These calculated values have been blurred a little, so none is exact

cubic Y2O3 (space group Ia-3), Al_Y-Si_Y pair | approximate HSE06 (remark: the host may rearrange around Al_Y–Si_Y(+3)) | transition level above valence band (+3/+2) 0.4 eV
theta-Al2O3 (space group C2/m), vacancy left by a missing Al atom directly beside Mg occupying one Al site | approximate HSE06 (remark: Mg_Al–v_Al(-4) may not be converged; Mg_Al–v_Al can rearrange into a lower defect; v_Al(-3) may not be converged) | binding energy (positive if they attract) (Mg_Al(-1) + v_Al(-3) → Mg_Al–v_Al(-4)) -0.58 eV
β-Ga2O3, nearest-neighbour configuration of substitutional Fe on the Ga site and the Li interstitial | approximate HSE06 | energy released by the reaction Fe_Ga(+1) + Li_i(+1) → Fe_Ga–Li_i(+2) -0.47 eV
bulk hexagonal BN, complex of interstitial H and the C-on-B substitution at nearest-neighbour separation | approximate HSE06 | binding energy (positive if they attract) (Fermi level at the valence band's top) -0.83 eV
zinc-blende GaP (space group F-43m), Cd on Ga's site next to a vacancy of P | approximate HSE06 (remark: v_P can rearrange into a lower defect) | binding energy (positive if they attract) (Cd_Ga(-1) + v_P(+3) → Cd_Ga–v_P(+2)) 1.5 eV
zinc-blende BAs, Si_B substitutional defect immediately neighbouring the C_As substitutional defect | approximate HSE06 | equilibrium binding energy at mid-gap 1.25 eV
wurtzite AlN, Si on Al's site next to a vacancy of Al | approximate HSE06 (remark: v_Al can rearrange into a lower defect) | binding energy (positive if they attract) (Si_Al(+1) + v_Al(-1) → Si_Al–v_Al(0)) 0.9 eV
monoclinic ZrO2, C replacing an O atom next to substitutional Sr on the Zr sublattice | approximate HSE06 | position of the -2/-4 level above the VBM 4.15 eV
alpha-GaN, In occupying one Ga site and one Sc atom in place of a host Ga atom on neighbouring sites | approximate HSE06 | binding energy of the neutral pair 0.13 eV
monoclinic HfO2 (space group P21/c), Sc-on-Hf substitution with the Lu_Hf substitutional defect as its nearest neighbour | approximate HSE06 (remark: the host may rearrange around Lu_Hf–Sc_Hf(+1)) | energy of the +1/0 transition below the conduction band bottom 5.24 eV
ZnTe (space group F-43m), Cl on Te's site next to interstitial H | approximate HSE06 | binding energy (positive if they attract) (Cl_Te(+1) + H_i(+1) → Cl_Te–H_i(+2)) -0.33 eV
4H-SiC (space group P63mc), nearest-neighbour configuration of the H interstitial and a vacant Si site | approximate HSE06 (remark: v_Si–H_i can rearrange into a lower defect; v_Si can rearrange into a lower defect) | binding energy, neutral complex from neutral partners 4.93 eV
silicon, Te_Si substitutional defect with one In atom in place of a host Si atom as its nearest neighbour | approximate HSE06 | +1/0 charge-state transition energy above the VBM 1.93 eV
sinoite (Si2N2O), F_O-V_Si complex | approximate HSE06 (remark: the host may rearrange around F_O–v_Si(0); the host may rearrange around F_O(0); v_Si can rearrange into a lower defect) | binding energy with pair and constituents neutral 5.28 eV
rock-salt MgO, nearest-neighbour configuration of one Ti atom in place of a host Mg atom and the Mg vacancy | approximate HSE06 | energy lowering upon pairing, Ti_Mg(0) + v_Mg(-2) → Ti_Mg–v_Mg(-2) 0.12 eV
β-Si3N4, Hf on Si's site next to P on Si's site | approximate HSE06 | +1/-1 transition level relative to the CBM (downward) 2.19 eV
rutile TiO2, Nb_Ti substitution beside a F atom occupying an O site | approximate HSE06 (remark: sensitive to the host's soft mode) | ε(+2/+1) measured down from the conduction band edge 0.37 eV
ZB GaAs, complex of In on the Ga site and a Ga vacancy | approximate HSE06 (remark: In_Ga–v_Ga can rearrange into a lower defect; v_Ga can rearrange into a lower defect) | binding energy (positive if they attract) (In_Ga(0) + v_Ga(-2) → In_Ga–v_Ga(-2)) 0.44 eV
YF3, interstitial Cu in charge state +1, orthorhombic | approximate r2SCAN | migration barrier (along [0 1 0]) 1.12 eV
zircon, ZrSiO4, Pt(i) in charge state +2 | approximate HSE06 | hopping barrier for long-range diffusion (along [0 0 1]) 1.13 eV
HfZrO4 (space group Pc), Ta occupying one Hf site and C occupying one O site on neighbouring sites, an ordered alloy | approximate HSE06 (remark: the host may rearrange around C_O–Ta_Hf(+7); C_O–Ta_Hf(+7) may not be converged) | CBM-referenced depth of ε(+7/+3) 2.59 eV
rhombohedral LaAlO3, nearest-neighbor pair of a missing oxygen atom and nitrogen at an oxygen site | approximate HSE06 | ε(0/-1) − E_V 4.38 eV
cubic Sc2O3 (space group Ia-3), V_Sc defect and Al on the Sc sublattice side by side | approximate HSE06 (remark: the host may rearrange around Al_Sc–v_Sc(+1)) | transition level above valence band (+1/0) 0.96 eV
C (space group Fd-3m), O_C-Sn_C pair | approximate HSE06 | binding energy (positive if they attract) (Fermi level at mid-gap) 3.29 eV